Machine-learning estimates, not calculations

bixbyite indium sesquioxide, beryllium-on-indium substitution next to a nitrogen-on-oxygen substitution by ML-HSE => binding energy (Fermi level at the host's own trapped hole's level, energy cost of separating the pair) 2.14 eV
monoclinic hafnium dioxide (space group P2₁/c), lithium-on-hafnium substitution next to the fluorine interstitial by surrogate HSE => binding energy ((Li_{Hf}–Fᵢ)⁻ from Li_{Hf}⁻ + Fᵢ⁰, energy cost of separating the pair) 1.65 eV
germanium, substitutional sulfur dopant next to the iron interstitial by ML-predicted HSE => binding energy (Fermi energy at the conduction band edge, energy cost of separating the pair) 0.87 eV
ZnTe (space group F-43m), Sb on Zn's site next to Sc on Zn's site by surrogate HSE => binding energy ((Sb_{Zn}–Sc_{Zn})²⁺ from Sb_{Zn}⁺ + Sc_{Zn}⁺, energy cost of separating the pair) -0.12 eV